Values estimated by a neural network for materials that may not exist:

Crystal  Space group  Case  Theory  Remark  Acceptor level (−/0) above E<sub>v</sub> [eV]
CuAlS2  I-42d  N on S's site  ML-HSE  further charges may be stable  0.75